| Crystal | Symmetry | Case | Functional | Remark | Acceptor ionization energy (-/0) [eV] |
|---|---|---|---|---|---|
| LiBSeS | Cc | S on B's site | ML-DFT-HSE06 | further charges may be stable | 1.47 |
| monoclinic Ba3Si2As4 | C2/c, no. 15 | N replacing As (N_As) | ML-r²SCAN+rVV10 with HSE06 band edges | further charges may be stable | 1.52 |